Properties predicted by machine learning (not simulated directly).

Calculations on the cubic CdF2(111)/cubic SrF2(110) heterointerface with ML-r²SCAN+rVV10 with HSE06 band edges yield an Ev(film) - Ev(substrate) of 0.2 eV.

With ML-r²SCAN+rVV10 with HSE06 band edges, we obtain for Fm-3m Li2Te(111) on R-3m Ba3Nb2O8(0001) an Ev(film) - Ev(substrate) of 3.1 eV.

With ML-r²SCAN+rVV10 with HSE06 band edges, we obtain for the cubic BN(110)/rhombohedral CaCN2(11-20) heterointerface an Ev(film) - Ev(substrate) of -0.4 eV.

Calculations on the hexagonal BaNiO3(11-20)/tetragonal BaTiO3(110) heterointerface with ML-r²SCAN+rVV10 with HSE06 band edges yield an Ev(film) - Ev(substrate) of -0.6 eV.

Calculations on F-43m YNiSb(110) on Fd-3m Si(100), fit 3 with ML-r²SCAN+rVV10 with HSE06 band edges yield an Ev(film) - Ev(substrate) of 0.3 eV.

With ML-r²SCAN+rVV10 with HSE06 band edges, we obtain for the orthorhombic ZnSb(010)/hexagonal MoTe2(0001) heterointerface an Ev(film) - Ev(substrate) of 0.6 eV.

Calculations on the orthorhombic Ca3SiO(100)/cubic RbCl(100) heterointerface with ML-r²SCAN+rVV10 with HSE06 band edges yield an Ev(film) - Ev(substrate) of 6.0 eV.

Calculations on the SiC(110) [F-43m]/trigonal Ge2Sb2Te5(0001) heterointerface with ML-r²SCAN+rVV10 with HSE06 band edges yield an Ev(film) - Ev(substrate) of -1.3 eV.

With ML-r²SCAN+rVV10 with HSE06 band edges, we obtain for the cubic BN(100)/tetragonal CuGaSe2(110) heterointerface an Ev(film) - Ev(substrate) of -1.4 eV.

With ML-r²SCAN+rVV10 with HSE06 band edges, we obtain for Cmcm InVO4(010) on Fd-3m Ge(110), fit 2 an Ev(film) - Ev(substrate) of -3.4 eV.

Calculations on P-3m1 MgBr2(0001) on Immm LiC(101) with ML-r²SCAN+rVV10 with HSE06 band edges yield an Ev(film) - Ev(substrate) of -1.7 eV.

With ML-r²SCAN+rVV10 with HSE06 band edges, we obtain for the tetragonal WO3(001)/rhombohedral KDyS2(0001) heterointerface (remark: 4f levels left out) an Ev(film) - Ev(substrate) of -2.1 eV.

Calculations on the orthorhombic MgTe2O5(110)/rhombohedral CdCN2(01-12) heterointerface with ML-r²SCAN+rVV10 with HSE06 band edges yield an Ev(film) - Ev(substrate) of -0.1 eV.

With ML-r²SCAN+rVV10 with HSE06 band edges, we obtain for Pm-3m BaZrO3(100) on P-62m CaAgAs(10-10) an Ev(film) - Ev(substrate) of -4.0 eV.

Calculations on F-43m ZnS(110) on P63/mmc MgMoN2(0001) with ML-r²SCAN+rVV10 with HSE06 band edges yield an Ev(film) - Ev(substrate) of -2.9 eV.

With ML-r²SCAN+rVV10 with HSE06 band edges, we obtain for P-43m Cu3TaS4(110) on F-43m SiC(110) an Ev(film) - Ev(substrate) of 0.2 eV.

With ML-r²SCAN+rVV10 with HSE06 band edges, we obtain for the rhombohedral Bi2Se3(0001)/hexagonal BN(0001) heterointerface an Ev(film) - Ev(substrate) of 0.9 eV.

Calculations on the tetragonal WO3(001)/cubic CdSe(110) heterointerface with ML-r²SCAN+rVV10 with HSE06 band edges yield an Ev(film) - Ev(substrate) of -2.1 eV.

With ML-r²SCAN+rVV10 with HSE06 band edges, we obtain for Pnma LaBO3(100) on Fd-3m Ge(111) an Ev(film) - Ev(substrate) of -3.9 eV.

With ML-r²SCAN+rVV10 with HSE06 band edges, we obtain for the tetragonal CaO2(001)/cubic InAs(111)A heterointerface an Ev(film) - Ev(substrate) of -1.7 eV.

Calculations on the cubic Mg2Si(110)/orthorhombic Pb2OClF(001) heterointerface with ML-r²SCAN+rVV10 with HSE06 band edges yield an Ev(film) - Ev(substrate) of 3.1 eV.

With ML-r²SCAN+rVV10 with HSE06 band edges, we obtain for the rhombohedral Al2O3(01-12)/tetragonal Bi2OS2(001) heterointerface an Ev(film) - Ev(substrate) of -2.5 eV.

With ML-r²SCAN+rVV10 with HSE06 band edges, we obtain for the tetragonal MgGeP2(101)/tetragonal ScVO4(100) heterointerface an Ev(film) - Ev(substrate) of 3.3 eV.

Calculations on I4/mmm BaO2(001) on P63/mmc BaNiO3(10-10), fit 2 with ML-r²SCAN+rVV10 with HSE06 band edges yield an Ev(film) - Ev(substrate) of 0.7 eV.

Calculations on the cubic CrN(100)/cubic InSb(100) heterointerface with ML-r²SCAN+rVV10 with HSE06 band edges yield an Ev(film) - Ev(substrate) of -0.9 eV.

Calculations on P63/mmc BaAgP(10-10) on Pnma LaRhO3(100) with ML-r²SCAN+rVV10 with HSE06 band edges yield an Ev(film) - Ev(substrate) of 1.2 eV.

Calculations on the rhombohedral SrCN2(01-12)/TiO2(101) [P42/mnm] heterointerface with ML-r²SCAN+rVV10 with HSE06 band edges yield an Ev(film) - Ev(substrate) of 0.5 eV.

Calculations on the cubic KBr(100)/orthorhombic LaAsTe(001) heterointerface with ML-r²SCAN+rVV10 with HSE06 band edges yield an Ev(film) - Ev(substrate) of -3.5 eV.

With ML-r²SCAN+rVV10 with HSE06 band edges, we obtain for I-4 BAsO4(100) on I4/mmm Ba4As2O(001) an Ev(film) - Ev(substrate) of -5.8 eV.

With ML-r²SCAN+rVV10 with HSE06 band edges, we obtain for the orthorhombic Sr3GeO(010)/tetragonal CuGaS2(101) heterointerface an Ev(film) - Ev(substrate) of 1.5 eV.

With ML-r²SCAN+rVV10 with HSE06 band edges, we obtain for Pm-3m KTaO3(100) on P21/c As2S3(010) an Ev(film) - Ev(substrate) of -0.6 eV.

With ML-r²SCAN+rVV10 with HSE06 band edges, we obtain for C2/m Al2O3(100) on F-43m ZnS(110), fit 2 an Ev(film) - Ev(substrate) of -1.1 eV.